# Estimates from a network trained on simulations for possibly hypothetical materials (not simulated directly)

Compound & Space group & Case & Theory & Remark & Result \\
\hline
TaRu3C & Pm-3m & (221) surface & ML-r²SCAN & - & surface formation energy 2.21 J m⁻² \\
Ni2Rh4GaP5 & Pmn21 & - & ML-r²SCAN & - & shear modulus of elasticity 78 GPa \\
CaTiSeO$_{6}$ & P-31c, no. 163 & - & ML-r²SCAN & - & hole mass 6.3 m_0 \\
C$_{5}$H$_{5}$F$_{5}$O$_{2}$Zn(100) surface & P-1, no. 2 & from the bulk band edges & ML-HSE & - & ionization potential (IP) 7.84 eV \\
Ca3Al10Sn2 & I4/mmm & (116) surface & ML-r²SCAN & - & work function φ 3.88 eV \\
P63/mcm Y5Ge3(0001) on Pnma SrTa2O6(001) & - & - & ML-r2SCAN+rVV10 with HSE06 band edges & this method failed a lab check & Schottky barrier Φ$_{n}$ 0.31 eV \\
ZrIr$_{3}$ on top of F-terminated diamond(110) & - & - & ML-r2SCAN with HSE06 band edges & this method failed a lab check & Schottky barrier Φ$_{n}$ 0.80 eV \\
Cu$_{3}$Sn$_{4}$I & P-3m1, no. 164 & - & ML-HSE & - & predicted VBM–CBM gap 0.00 eV \\
ML InSe on a Ca$_{2}$N electrode & - & - & ML-r2SCAN+rVV10 & - & unrelaxed work of separation W$_{sep}$ 2.38 J m⁻² \\
CaTe$_{2}$O$_{5}$ & P2$_{1}$/c, no. 14 & N atom occupying an O lattice site ($\mathrm{N_{O}}$), under the most favorable growth conditions for the defect & ML-r2SCAN with HSE06 band edges & further charges may be stable & E$_{form}$ (E$_{F}$ at midgap) 3.21 eV \\
Cd$_{0.5}$Mg$_{0.5}$S$_{0.6875}$Te$_{0.3125}$/In$_{0.375}$Ga$_{0.625}$As$_{0.0625}$P$_{0.9375}$, coherently strained to (001)-oriented Ge & - & - & ML-HSE06 + SOC & this method failed a lab check & valence band offset (first layer relative to the second layer) -0.18 eV \\
Ti$_{9}$Re$_{7}$Ni$_{2}$ & Cmmm, no. 65 & - & ML-r²SCAN & - & shear modulus of elasticity 90 GPa \\
La$_{4}$Te$_{2}$S$_{3}$ & Cmce, no. 64 & - & ML-r2SCAN+rVV10 & - & predicted VBM–CBM gap 0.00 eV \\
Ba$_{12}$Ca$_{8}$LaY$_{7}$Bi$_{8}$O$_{20}$(101) surface & I4/mmm, no. 139 & - & ML-r²SCAN & - & surface formation energy 0.77 J m⁻² \\
NbSnNa$_3$Si$_3$O$_{12}$ & Cc & - & ML-HSE & - & ε(0) 11.1 \\
TiGeGa & P4/nmm, no. 129 & - & ML-PBEsol + SOC & - & electron-phonon resistivity at 300 K 27.6 μΩ·cm \\